About these data: all values are estimated by a machine-learned model of the named method and are neither calculated nor measured. Some random noise has been added.

Next is the 1NN complex of the Au adatom with an extra Ru atom on the monolayer in monolayer WSe2, where ML-predicted HSE06 puts the defect binding energy (pair and separate parts all uncharged, positive means bound) at about 2.1 eV.
Evaluating the segregation energy (final minus initial energy as the dopant leaves the semiconductor interior for the best interface site) for Ga occupying one Si site placed at the Gd-on-Si(001) interface (remark: an idealized interface) with ML-predicted r2SCAN gives -0.88 eV.
The ML-predicted HSE06 data give the pairwise binding energy for Br at a site normally held by O as a nearest neighbour of one Zr atom in an interstitial position in Hf0.5Zr0.5O2 in hafnia's polar orthorhombic form, with Hf and Zr in alternate (001) planes (remark: all defects neutral) as -0.82 eV.
Estimated interface segregation energy (referenced to the dopant inside the semiconductor, negative if the best interface site attracts it) for Mg on the Si sublattice at the PdCoO2/Si(111) interface (remark: an idealized interface) (ML-predicted r2SCAN): -3.0 eV.
The value we adopt for the ML-predicted HSE06 binding energy of the 1NN complex of Li on the Si sublattice with Ni occupying one Si site in Si (remark: all defects neutral) is 1.02 eV.
Property: pairing energy (isolated neutral defects minus neutral pair, positive if bound); system: the nearest-neighbour pair of a single Mn interstitial and one Li atom in place of a host Si atom in Si (Fd-3m); ML-predicted HSE06 value: 2.5 eV.
The table lists the ML-predicted r2SCAN+rVV10 work of adhesion (energy per area to part the interface into relaxed surfaces, leaving the impurity where the energy is lower) for Ag(111) in contact with rhombohedral MoB2-type MoB2(01-12) across an interface containing 5.8 H atoms per square nanometre (remark: this method has passed no lab check, and failed one on pairs that react) as about 1.6 J/m².
As for a single Zn interstitial held at a vacancy decorated with three In on adjacent substitutional sites in Ge (Fd-3m), the interstitial trapping energy (energy before capture minus energy after, neutral charge states throughout) with ML-predicted HSE06 comes out at about 2.4 eV.
For reference, the ML-predicted r2SCAN segregation energy per atom (most stable interface position minus a position inside the semiconductor) for the HfRh3/Si(111) interface with a substitutional Se atom (remark: an idealized interface) is -1.38 eV.
Note that the ML-predicted HSE06 neutral complex binding energy for SnO2 with the Ti interstitial sitting right next to a single Cu interstitial is 0.6 eV.
What does ML-predicted HSE06 give for the pair binding energy (neutral charge states, negative if unbound) of a single Ta interstitial immediately neighbouring Mn substituting for Zr in HfZrO4? 7.6 eV.
The table lists the ML-predicted r2SCAN+rVV10 relaxed separation work for Ni(001) on TiO2-ended cubic perovskite-type SrTiO3(001) with C at 0.38 monolayer coverage where the two meet (remark: this method failed a lab check: a work of adhesion's change between two substrates) as 1.07 J/m2.
Turning to P occupying one O site and a single Cl atom replacing O on neighbouring sites in GeO2 (P42/mnm), the ML-predicted HSE06 binding energy (energy released when two neutral defects form a neutral pair) amounts to about 2.06 eV.
The value we adopt for the ML-predicted r2SCAN interface segregation energy (referenced to the dopant inside the semiconductor, negative if the best interface site attracts it) of CaSi on Ge(110) with a substitutional P atom at the interface (remark: an idealized interface) is -1.41 eV.
Using ML-predicted HSE06, we find that the defect-defect binding energy for one Cu atom in an interstitial position immediately neighbouring the Be_Ga substitutional defect in wurtzite GaN (remark: all defects neutral) is 3.70 eV.
